Machine-learning estimates for possibly hypothetical materials (not first-principles results):

With ML-HSE06 + SOC, we obtain for GaSb/Ga0.9375In0.0625Sb on InAs(110) (remark: this method failed a lab check) a CBO (second layer relative to the first layer) of -0.05 eV.
Calculations on As6 Y5 Zr1 (P2_12_12) with ML-DFT (r2SCAN) yield a shear elastic modulus of 58 GPa.
Calculations on vacancy-mediated oxygen self-diffusion in Ac1 Cl1 H2 O2 (P2_1/m) (ion charge: -2, path: the easiest) with ML-HSE06 on a learned potential's paths yield a barrier height for migration of 0.53 eV.
With ML-DFT (r2SCAN), we obtain for Ba3InTi2O9 (P-3m1) a shear elastic modulus of 82 GPa.
Calculations on dicalcium silicide (Ca2Si) (Pnma) with ML-DFT (r2SCAN) yield a high-frequency relative permittivity of 12.9.
With ML-DFT (r2SCAN), we obtain for Ni1 S6 Zn5 (C2/m) a mh* of 1.10 m₀.
With ML-r²SCAN+rVV10, we obtain for amorphous Te0.7Sb0.23Se0.07 (remark: a learned potential made the glass) a mass density ρm of 5.81 g/cm3.
Calculations on the (131) surface of FeTi6N4 (Cmcm) with ML-DFT (r2SCAN) yield a surface energy σ of 2.17 J m-2.
With ML-HSE06 + SOC, we obtain for Ga0.375In0.625As/Al0.5625In0.4375As on AlAs(001) (remark: this method failed a lab check) a CBO (second layer relative to the first layer) of 0.69 eV.
With ML-DFT (r2SCAN), we obtain for the (102) surface of Hf2Co2SbAs (I-42d) a surface energy σ of 2.02 J m-2.
Calculations on K4 Li1 Na1 Sb2 Te8 (I-42m) with ML-r²SCAN+rVV10 yield a heat of formation of -0.79 eV/atom.
With an ML model of a dielectric-dependent hybrid + SOC, we obtain for KSb0.5Ta0.5O3/CaGeO3 on Sr0.5Pb0.5TiO3(001) (remark: this method failed a lab check) a CBO (second layer relative to the first layer) of -1.19 eV.
Calculations on Fr2 Hg1 Po2 (C2/m) with ML-r²SCAN and r²SCAN+rVV10 yield a high-frequency relative permittivity of 5.08.
Calculations on a (11-20)-oriented Hf3 N3 O3 Y1 surface (R-3) with ML-DFT (r2SCAN) yield an E_vac − E_VBM of 4.68 eV.
With ML-r²SCAN, averaged at 300 K, over all directions, we obtain for H4 N3 Sr2 Tm3 (I4/mmm) a mean hole effective mass mh* of 0.65 m₀.
With ML-r²SCAN+rVV10 with HSE06 band edges, we obtain for the ThO2(110)/Tl(0001) interface a ΦBn of 2.95 eV.
Calculations on Tl2Mo2O7 (P2/c) with ML-hybrid DFT (HSE06) yield an estimated E_gap of 3.61 eV.
Calculations on CaSnO3/NaTaO3 on PbSnO3(001) with an ML model of a dielectric-dependent hybrid + SOC (remark: this method failed a lab check) yield a VBO (first layer relative to the second layer) of -0.62 eV.
With ML-r²SCAN+rVV10 with HSE06 band edges, we obtain for the CsBr(110)/AgGaS2(110) interface a VBO (film relative to the substrate) of -1.31 eV.
Calculations on Al3 H12 La1 (R-3m) with ML-DFT (r2SCAN) yield an electron effective mass m* of 1.12 m₀.
Calculations on a stack with a mixed oxide of lutetium (75%) and scandium (25%) between amorphous SiO2 and amorphous HfO2 with ML-DFT (r2SCAN) (remark: a learned potential made the glass; this method failed a lab check; the HfO2 is largely crystalline) yield a threshold voltage shift of -0.216 V.
With ML-DFT (r2SCAN), we obtain for the (110) surface of LaSc2Au3 (P4/mmm) an E_vac − EF of 3.27 eV.
Calculations on a (11-20)-oriented Ce8 Co1 Ga3 surface (P6_3mc) with ML-RPBE yield a DFT (RPBE) adsorption energy for O* of -2.98 eV.
With ML-r²SCAN+rVV10, we obtain for P63/mmc Nb2GaC(0001) on F-43m CdSe(110), fit 2 (remark: this method failed a lab check) an ideal work of separation of 2.44 J m-2.